# Neural-network predictions for possibly hypothetical materials (not first-principles results)

## Ce2Rh2GeSi in P-6m2
ML-DFT (r2SCAN) results
predicted bandgap: 0.00 eV

## Ga(010) on C-ended MoC(0001) (tungsten carbide structure)
ML-r2SCAN+rVV10 results
remark: this method failed a lab check
work of separation: 3.94 J/m²